Machine-learning estimates, not calculations

ML-estimated r2SCAN+rVV10 predicts that Fd-3m LuIr2(100) on Fd-3m Si(100) (remark: this method failed a lab check: work of separation) has a work of separation per unit area of 4.92 J m-2.
ML-estimated r2SCAN+rVV10 predicts that the Pbcn W2C (101)/P63/mmc RhTe (10-11) interface has a work of separation per unit area of 3.7 J m-2.